Surrogate-model predictions

P63/mmc Ho(0001) on Pm-3m ScAl3(100) by ML-estimated r2SCAN+rVV10 -> ideal work of separation (W_sep) 2.7 J m⁻²
CaHBr(001) [P4/nmm] deposited on RbN₃(112) [I4/mcm] by ML-estimated r2SCAN+rVV10 -> ideal work of separation (W_sep) 0.2 J m⁻²
NiGe(101) [Pnma] deposited on BaPdS₂(110) [Cmcm] by ML-estimated r2SCAN+rVV10 (remark: this method failed a lab check: work of separation) -> ideal work of separation (W_sep) 1.1 J m⁻²
Ga₂Se₃(010) [Cc] deposited on ScPtSb(110) [F-43m] by ML-estimated r2SCAN+rVV10 -> ideal work of separation (W_sep) 1.2 J m⁻²